Estimated by a model fitted to DFT

estimated HSE06 hybrid DFT gives Ga on O's site next to P on Zr's site in monoclinic ZrO2 (space group P21/c) (remark: shallow levels aren't counted) an E(2-/3-) - E_VBM of 4.61 eV.

ML-estimated r2SCAN meta-GGA predicts that Ta migration by the vacancy mechanism in SiC (space group P63mc) (4H, on C's site, paired with a vacancy of C, charge -1) has a migration barrier of 4.66 eV.